Rough figures, taken from calculations and perturbed at random

approximate hybrid DFT (HSE06) gives the F_O–N_O pair in A-type La₂O₃ (remark: the host may rearrange around F_O–N_O(+5); F_O–N_O(+5) may not be converged; F_O–N_O(+3) has rearranged away from the named sites; the host may rearrange around F_O–N_O(+3)) a transition level above valence band (+5/+3) of 1.35 eV.
approximate hybrid DFT (HSE06) gives the Cl_S–W_Mo pair in 2H-MoS₂ (space group P6₃/mmc, no. 194) a transition level above valence band (+1/0) of 1.67 eV.
approximate hybrid DFT (HSE06) predicts that a N_O center in zircon-type HfSiO₄ has a transition level above valence band (+1/0) of 1.51 eV.
approximate hybrid DFT (HSE06) gives Cl on O's site next to Ta on Zr's site in monoclinic ZrO2 (space group P21/c) a transition level above valence band (+4/+2) of 0.55 eV.
approximate hybrid DFT (HSE06) gives the Mg_Si–Fᵢ pair in low quartz (SiO₂) (remark: Mg_Si–F_i(+2) can rearrange into a lower defect; the host may rearrange around Mg_Si–F_i(+2); Mg_Si–F_i(+1) can rearrange into a lower defect; the host may rearrange around Mg_Si–F_i(+1); Mg_Si–F_i can rearrange into a lower defect) a transition level above valence band (+2/+1) of 0.28 eV.
approximate hybrid DFT (HSE06) gives the N_O–Hᵢ pair in bixbyite Y₂O₃ a transition level above valence band (0/-2) of 4.42 eV.
approximate hybrid DFT (HSE06) gives the Cd_Ga–Li_Ga pair in hexagonal GaN a transition level above valence band (-2/-3) of 1.96 eV.
approximate hybrid DFT (HSE06) predicts that the Al_Sn–In_Sn pair in cassiterite (SnO₂) has a transition level above valence band (0/-1) of 0.61 eV.
approximate hybrid DFT (HSE06) predicts that the Sc_Hf–Si_Hf pair in polar orthorhombic HfO₂ (space group Pca2₁, no. 29) has a transition level above valence band (-1/-2) of 4.55 eV.
approximate hybrid DFT (HSE06) gives the Be_Ga–Ca_Ga pair in monoclinic Ga₂O₃ a transition level above valence band (-1/-2) of 1.2 eV.
approximate hybrid DFT (HSE06) gives Si on Al's site next to a vacancy of O in θ-Al2O3 (space group C2/m) a transition level above valence band (0/-1) of 5.5 eV.
approximate hybrid DFT (HSE06) predicts that the In_Zn–Hᵢ pair in cubic ZnSe has a transition level above valence band (+2/0) of 1.4 eV.
approximate hybrid DFT (HSE06) gives N on O's site next to Y on Ti's site in anatase TiO2 (space group I41/amd) a transition level above valence band (+1/-2) of 2.45 eV.
approximate hybrid DFT (HSE06) predicts that the C_N–V_B pair in cubic BN (remark: C_N–v_B(+1) can rearrange into a lower defect; C_N–v_B can rearrange into a lower defect) has a transition level above valence band (+1/0) of 0.36 eV.
approximate hybrid DFT (HSE06) predicts that Zn on Ga's site next to a vacancy of Ga in InGaZnO4 (space group P2/m) (an ordered alloy) (remark: the host may rearrange around Zn_Ga–v_Ga(0); the host may rearrange around Zn_Ga–v_Ga(-1)) has a transition level above valence band (0/-1) of 1.27 eV.
approximate hybrid DFT (HSE06) predicts that Ge vacancy in rutile GeO2 (space group P42/mnm) (remark: v_Ge(-4) may not be converged; v_Ge can rearrange into a lower defect) has a transition level above valence band (-3/-4) of 2.09 eV.
approximate hybrid DFT (HSE06) predicts that the F_O–Mo_In pair in c-In₂O₃ has a transition level above valence band (+4/+3) of 0.71 eV.
approximate hybrid DFT (HSE06) predicts that the Se_Si–V_Si pair in diamond cubic Si (space group Fd-3m, no. 227) has a transition level above valence band (+1/0) of 0.37 eV.
approximate hybrid DFT (HSE06) gives B on Si's site next to a vacancy of Si in 4H-SiC (space group P63mc) (remark: B_Si–v_Si(0) can rearrange into a lower defect; B_Si–v_Si can rearrange into a lower defect) a transition level above valence band (0/-1) of 0.81 eV.
approximate hybrid DFT (HSE06) gives an As_C center in C (space group Fd-3m, no. 227) a transition level above valence band (+1/0) of 5.16 eV.
approximate hybrid DFT (HSE06) gives Mg on In's site next to a vacancy of In in zinc-blende InP (space group F-43m) (remark: Mg_In–v_In(0) can rearrange into a lower defect; the host may rearrange around Mg_In–v_In(0); Mg_In–v_In can rearrange into a lower defect) a transition level above valence band (0/-3) of 1.24 eV.
approximate hybrid DFT (HSE06) predicts that the N_O–Na_Mg pair in B1 MgO has a transition level above valence band (+3/0) of 0.68 eV.
approximate hybrid DFT (HSE06) gives Mo on W's site next to interstitial H in 2H-WSe2 (space group P63/mmc) a transition level above valence band (+1/0) of 1.13 eV.